* LaTa6B4C (P2, monoclinic): ML-DFT-r2SCAN predicted band-gap energy 0.0 eV
* Mg2Cr4Si5 (Ibam, orthorhombic), Cr–Mg antisite pair, charge: 0: ML-DFT-r2SCAN antisite pair formation energy (nearby sites) 1.1 eV
* Ni2CrV (P4/mmm, tetragonal): ML-DFT-r2SCAN plasma frequency ω_p 4.2 eV
* SrSn4S5 (Immm): ML-r²SCAN+rVV10 m_h* 0.14 mₑ